Machine-learning estimates for materials that may not exist

[ML-r²SCAN] K7Na29MgH38 (space group Pm) (remark: without LO-TO splitting): top zone-centre optical mode = 1217 cm^-1
[ML-r²SCAN] Tl2Ca(SeO3)2 (space group C2/m): estimated band gap Eg = 2.7 eV